Surrogate-model predictions

According to estimated r2SCAN+rVV10, a film of cubic YN (100) on orthorhombic GeS (100) has a work of separation of 0.84 J/m².
At the estimated r2SCAN+rVV10 level, a film of trigonal HfS2 (0001) on orthorhombic Ag2O3 (010) shows a work of separation of 1.03 J/m².
According to estimated r2SCAN+rVV10, R-3 SbI3(01-12) on I4/mmm Ba2ZrO4(110) has a work of separation of 0.64 J/m².
According to estimated r2SCAN+rVV10, Nb-ended Nb2AlC (0001) covered by Sr (001) (remark: this method has passed no lab check, and failed one on pairs that react) has a work of separation of 1.9 J/m².